compound; symmetry; system; method; remark; result
amorphous Al89Si11 oxynitride with 26% N; -; -; ML-r²SCAN+rVV10; a learned potential made the glass; density ρ 3.09 g/cm³
orthorhombic Ti4Zr2GeSb3(110) slab; Cmce; -; ML-DFT-r2SCAN; -; E_vac − EF 4.07 eV
Al26.9Ta8.5B7.3O26.9N30.4 glass; -; -; ML-r²SCAN+rVV10; a learned potential made the glass; Young's modulus (Y) 167 GPa
β-AlIn0.25Ga0.75O3/β-Al1.5In0.5O3 on β-In0.5Ga1.5O3(010); -; -; an ML model of a dielectric-dependent hybrid + SOC; this method failed a lab check; valence band offset of β-AlIn0.25Ga0.75O3 with respect to β-Al1.5In0.5O3 0.18 eV
orthorhombic Rh2GaScO6(101) slab; Pnma; -; ML-RPBE; -; Ead of C using RPBE 2.75 eV
SrxCa1−xSnO3 (x = 0.5)/YInO3 on SrSn0.75Ti0.25O3(001); -; -; an ML model of a dielectric-dependent hybrid + SOC; this method failed a lab check; valence band offset of Sr0.5Ca0.5SnO3 with respect to YInO3 -0.93 eV
AgMg(110)–PbF2(110) interface; -; -; ML-r²SCAN+rVV10; this method failed a lab check; work of separation 0.92 J m-2
triclinic CoGe2Mo14S31(001) slab; P1; -; an ML model of the study of adsorption in HSE06 (starting from r²SCAN's structures); -; H adsorption energy (HSE06) -0.40 eV
monoclinic Ag2Cu4Pd3; C2/m; -; ML-DFT-r2SCAN; -; unscreened plasma frequency 6.00 eV
orthorhombic Ga2Zn3Te4; Pmm2; T = 300 K; ML-r²SCAN+rVV10; -; lattice thermal conductivity κl in the absence of isotopic disorder 7.7 W m⁻¹ K⁻¹
Nb2SbB; P63/mmc; (0001) surface; ML-DFT-PBEsol; -; E_vac − EF 5.05 eV
BaYSi2Ag3Au3; P-3m1; (10-10) surface; ML-DFT-r2SCAN; -; E_vac − EF 3.76 eV
K3ZnGeSb; Imm2; Ge and Zn on each other's sites, charge: 0; ML-DFT-r2SCAN; -; formation energy of a pair of neighbouring anti-site defects 0.50 eV
amorphous As64Se36; -; -; ML-r²SCAN+rVV10; a learned potential made the glass; energy of formation 0.04 eV atom⁻¹
Ga4Te3Se3; P21/c; -; ML-r²SCAN+rVV10; without LO-TO splitting; highest phonon wavenumber at q = 0 (without LO–TO splitting) 285 1/cm
Sc5In6Te4; I4/mmm; (103) surface; ML-r²SCAN+rVV10; -; E_vac − EF 3.96 eV
rhombohedral RhGdCa3O6; R-3c; -; ML-DFT-HSE06; -; ε_inf 4.20
orthorhombic PtSr2Ba3; Immm; -; ML-DFT-r2SCAN; -; estimated E_gap 0.00 eV
Ni(100) on a LiCoO2(10-14) substrate; -; -; ML-r²SCAN+rVV10 with HSE06 band edges; this method failed a lab check; n-type barrier height 1.69 eV
bilayer Zn3In2S6; -; -; ML-r²SCAN+rVV10; this method failed a lab check; work of separation 0.501 J m-2
Fm-3m HgF2(110) on Pnma La2TiO5(001); -; -; ML-r²SCAN+rVV10 with HSE06 band edges; -; valence band offset of HgF2 with respect to La2TiO5 -1.06 eV
CoGaGe glass (atomic ratio Co:Ga:Ge = 68:5:27); -; -; ML-DFT-r2SCAN; "a learned potential made the glass; the modulus is about 15% above a fully relaxed glass's"; Young's modulus (Y) 132 GPa
Rh(001) on B-ended TaB2(0001) (aluminium diboride structure); -; -; ML-r²SCAN+rVV10; this method failed a lab check; work of separation 5.01 J m-2
monoclinic YGeS3; P2_1/c; temperature: 300; ML-r²SCAN+rVV10; -; directionally averaged lattice thermal conductivity κl at 300 K for a monoisotopic composition (Peierls–Boltzmann equation, r2SCAN) 1.29 W m⁻¹ K⁻¹
C6H3Br3N2; P1; at 300 K; ML-DFT-r2SCAN; -; lattice thermal conductivity κl in the absence of isotopic disorder 1.23 W m⁻¹ K⁻¹
tetragonal Al2YNa2; P4_2/mnm; -; ML-DFT-r2SCAN; -; electrical resistivity at 300 K 60 micro-ohm cm
ZnS1−xTex (x = 0.4375)/InxAl1−xP (x = 0.875) on ZnSe(110); -; -; ML-HSE06 + SOC; this method failed a lab check; conduction band offset of In0.875Al0.125P with respect to ZnS0.5625Te0.4375 -0.38 eV
orthorhombic Nb3Ti3Hf2Sb3O22; Pna2_1; -; ML-DFT-r2SCAN; -; electron effective mass 4.6 m0
orthorhombic RhInMgO4; Imma; neutral vacancy on the O sublattice (V_O), μ_O at the O-rich limit; ML-r²SCAN+U; -; E_f 3.86 eV
tetragonal GaRbSe2; I4/mcm; -; ML-r²SCAN+rVV10; -; elastic shear modulus 17.0 GPa
cubic CoV2Se4(111) slab; Fd-3m; -; ML-RPBE; -; Ead of H using RPBE 0.14 eV
InP(110) contacted by Ti5Si3; -; -; ML-DFT-r2SCAN; -; γ_int 0.31 J m-2